Machine-learning estimates for materials that may not exist (not simulated directly):

With ML-r²SCAN+rVV10, we obtain for melt-quenched amorphous Ge35Si29Se14S22 (at.%) (remark: a learned potential made the glass) a ΔE_f of -0.1 eV per atom. Calculations on HfMo8O26 (space group P-1) with ML-r²SCAN+rVV10 (remark: without LO-TO splitting) yield a highest phonon wavenumber at q = 0 (without LO–TO splitting) of 1043 1/cm. With ML-r²SCAN+rVV10, we obtain for the Y(10-10)/monolayer WSSe (S side down) junction a rigid work of separation of 2.6 J/m2. With ML-DD-RSH-CAM, we obtain for a vacant S site (VS) in monoclinic La4N2S3 (space group #15) (remark: further charges may be stable) a trap level E_t − E_v (0/+) of 2.7 eV. With ML-r2SCAN meta-GGA, we obtain for monoclinic Zr16Cu4SbRu3 (space group #8) (remark: without LO-TO splitting) a highest phonon wavenumber at q = 0 (without LO–TO splitting) of 241 1/cm. Calculations on Na at the Mg position (NaMg) in hexagonal MgTe (magnesium telluride) (space group #194) with ML-r²SCAN+rVV10 with HSE06 band edges (remark: further charges may be stable) yield a trap level E_t − E_v (-/0) of 0.0 eV. Calculations on monoclinic BaMn7Cu4Fe4O24 (space group #8) with ML-HSE06 hybrid DFT yield an estimated band gap E_g of 1.1 eV. With ML-r²SCAN+rVV10, we obtain for Ru4Ir6Sb11Te9 (space group P1) a bulk modulus of 129 GPa. Calculations on the β-(AlxIn1−x)2O3 (x = 0.75)/β-(AlxGa1−x)2O3 (x = 0.375) heterojunction on a (010) β-Al0.5Ga1.5O3 substrate with an ML model of a dielectric-dependent hybrid + SOC (remark: this method failed a lab check) yield an E_v(β-Al1.5In0.5O3) - E_v(β-Al0.75Ga1.25O3) of -0.2 eV. With ML-r2SCAN meta-GGA, we obtain for hexagonal KCa2Ti (space group #180) a bulk modulus of 15 GPa. Calculations on a dilute Cu solute in Pt (space group Fm-3m) with ML-r2SCAN meta-GGA yield a solution energy relative to the elemental solute of -0.4 eV. With ML-r2SCAN meta-GGA, we obtain for monoclinic PrBaSbO (space group #12) a bulk modulus of 47 GPa.